I4/mmm TiAl3(001) on P63/mmc MoTe2(0001), fit 2
functional: ML-r2SCAN+rVV10
interface dipole: 0.0 eV

hexagonal Zr3Al3C5(0001) deposited on monoclinic Zn3Mo2O9(101)
functional: ML-r2SCAN+rVV10
interface dipole: -1.3 eV

R-3m B6P(01-12) on Fm-3m CaTe(100)
functional: ML-r2SCAN+rVV10
interface dipole: 1.7 eV

cubic tantalum carbide (100) deposited on cubic lithium chloride (100)
functional: ML-r2SCAN+rVV10
interface dipole: 0.4 eV

rhombohedral RbSmS2(0001) deposited on 4H silicon carbide (10-10)
functional: ML-r2SCAN+rVV10
interface dipole: -2.6 eV

L12 ScRh3(100) deposited on cubic ruthenium disulfide (100)
functional: ML-r2SCAN+rVV10
interface dipole: 0.2 eV

P21/m MoTe2(001) on Aem2 Bi2TeO5(100)
functional: ML-r2SCAN+rVV10
interface dipole: 0.0 eV

orthorhombic Bi2TeO6(010) deposited on orthorhombic Ba2PdF6(100)
functional: ML-r2SCAN+rVV10
interface dipole: 0.8 eV

Pm-3m PdCu3(100) on P-3m1 SrMg2N2(10-11)
functional: ML-r2SCAN+rVV10
interface dipole: 2.4 eV

P63/mmc Cr2AlC(10-10) on P63mc ZnO(10-10)
functional: ML-r2SCAN+rVV10
interface dipole: -0.2 eV

P4/mmm MnPt(110) on C2/c Al2Ge2O7(110)
functional: ML-r2SCAN+rVV10
interface dipole: -0.4 eV

A15 tungsten(111) deposited on apatite Ca5P3O12F(11-20)
functional: ML-r2SCAN+rVV10
interface dipole: 1.9 eV

cubic lanthanum phosphide (100) deposited on cubic germanium(110)
functional: ML-r2SCAN+rVV10
interface dipole: -1.0 eV

cubic Mo3Ge(111) deposited on hexagonal gallium(II) sulfide (0001)
functional: ML-r2SCAN+rVV10
interface dipole: -0.5 eV

rhombohedral sodium nitrate (10-11) deposited on monoclinic ditellurium pentoxide (001)
functional: ML-r2SCAN+rVV10
interface dipole: -0.7 eV

I4/mmm Bi2O2Se(103) on C2/m Sb2AsS2(20-1)
functional: ML-r2SCAN+rVV10
interface dipole: 0.0 eV

I-42m Zr3GeO8(101) on Pnma Ca2SiO4(100)
functional: ML-r2SCAN+rVV10
interface dipole: 1.9 eV

cubic lead sulfide (100) deposited on 4H silicon carbide (0001)A
functional: ML-r2SCAN+rVV10
interface dipole: 0.0 eV

monoclinic lanthanum niobate (22-1) deposited on rhombohedral antimony telluride (0001)
functional: ML-r2SCAN+rVV10
interface dipole: 0.1 eV

tetragonal zirconium trialuminide (101) deposited on cubic gallium arsenide (110)
functional: ML-r2SCAN+rVV10
interface dipole: -0.2 eV

trigonal magnesium bromide (0001) deposited on tetragonal CuBSe2(101)
functional: ML-r2SCAN+rVV10
interface dipole: -0.5 eV

P4/mbm Mo3B2(100) on Ibam Ba2ZnSb2(011)
functional: ML-r2SCAN+rVV10
interface dipole: 1.3 eV

titanium dioxide (101) [I41/amd] deposited on monoclinic bismuth vanadate (010)
functional: ML-r2SCAN+rVV10
interface dipole: 0.2 eV

tetragonal titanium hydride (101) deposited on tetragonal silver gallium selenide (101)
functional: ML-r2SCAN+rVV10
interface dipole: -0.5 eV

hexagonal BaAgP(10-10) deposited on B3 aluminum antimonide (110)
functional: ML-r2SCAN+rVV10
interface dipole: -0.9 eV

rhombohedral antimony triiodide (01-12) deposited on indium monoselenide (0001) [P63/mmc]
functional: ML-r2SCAN+rVV10
interface dipole: -0.1 eV

P63/mmc Zr(0001) on C2/c Nb2O5(100)
functional: ML-r2SCAN+rVV10
interface dipole: -0.7 eV

Fd-3m Ge(110) on Imma Ca3GeO(121)
functional: ML-r2SCAN+rVV10
interface dipole: 2.5 eV

trigonal selenium(10-10) deposited on low-BaSi2O5(100)
functional: ML-r2SCAN+rVV10
interface dipole: 0.6 eV

hexagonal BaAgP(11-20) deposited on bixbyite lutetium oxide (110)
functional: ML-r2SCAN+rVV10
interface dipole: 0.8 eV

Pbca PdSe2(001) on I23 Bi12SiO20(100)
functional: ML-r2SCAN+rVV10
interface dipole: 0.1 eV

hexagonal zirconium(0001) deposited on cubic scandium oxide (110)
functional: ML-r2SCAN+rVV10
interface dipole: 2.5 eV